Estimated by a model fitted to DFT

When Pm-3n W(100) on P63mc CdBr2(0001) [4H polytype] is calculated with estimated r2SCAN+rVV10 (remark: this method failed a lab check: work of separation), the interfacial work of separation is 0.63 J/m2.
When CsS(011) [Immm] with a HfO2(001) [P4_2/nmc] overlayer is calculated with estimated r2SCAN+rVV10, the interfacial work of separation is 0.36 J/m2.
We ran estimated r2SCAN+rVV10 on LaMg3(110) [Fm-3m] with a V3S(110) [I-42m] overlayer and found that its interfacial work of separation is 2.16 J/m2.
We ran estimated r2SCAN+rVV10 on Immm Nb3B4(001) on Fm-3m Th(110) and found that its interfacial work of separation is 3.32 J/m2.